These calculated values have been blurred a little, so none is exact.

In the approximate r2SCAN (VASP, relaxed) description of P for Ge in the film (site 6, with 7 Ti, 1 Ge and 1 Si as neighbours) at a contact of amorphous Ti0.50(Si,Ge)0.50 on Si0.5Ge0.5, sample 4, the impurity segregation energy from the bulk is -1.20 eV.
The association energy (isolated defects minus complex) for neutral pair from neutral constituents for the vacancy–nitrogen complex (V_{Zn}–N_{O}) in indium gallium zinc oxide (InGaZnO4) (P2/m, modeled as an ordered alloy) (remark: the host may rearrange around N_O–v_Zn(0); N_O–v_Zn can rearrange into a lower defect; the host may rearrange around v_Zn(0)), according to approximate HSE06, is 2.08 eV.
For the association energy (isolated defects minus complex) for EF at the VBM of As on Si's site next to N on C's site in 4H-SiC (P63mc), approximate HSE06 yields about -1.35 eV.
Note that the approximate r²SCAN E(solute at interface) − E(solute in bulk Si0.25Ge0.75) for the Ge/Si0.25Ge0.75(001) heterojunction with an interfacial Ge or Si atom replaced by B (incorporated dose: 1.59x10^14 at/cm2) (remark: the alloy is an ordered stand-in) is about -0.1 eV.
For the migration energy along [0 1 0] for interstitial boron (B_{i}) diffusion in β-gallium sesquioxide (triply positive), the approximate HSE06 value is 0.65 eV.
For Ti3Ta on amorphous SiO2 (remark: a learned potential made the glass; doubtful), approximate r2SCAN with HSE06 band edges gives the p-type SBH as 5.55 eV.
The approximate HSE06 result for the E_CBM - E(6+/5+) of the vacancy–nitrogen complex (V_{O}–N_{O}) in rhombohedral lanthanum aluminium oxide (remark: N_O–v_O(+6) may not be converged; N_O–v_O(+5) may not be converged) is 5.27 eV.
Density functional theory with approximate r²SCAN puts the segregation energy relative to bulk silicon for O as an interstitial at the interface of Si0.75Ge0.25 on Si(001) (0.84×10¹⁴ per cm²) (remark: the alloy is an ordered stand-in; a nearly equal site gives another shift) at about 0.0 eV.
At the approximate r²SCAN level, the metastable E(+/0) - E_VBM for the niobium–nitrogen complex (Nb_{Hf}–N_{O}) in monoclinic hafnium(IV) oxide is 0.86 eV.
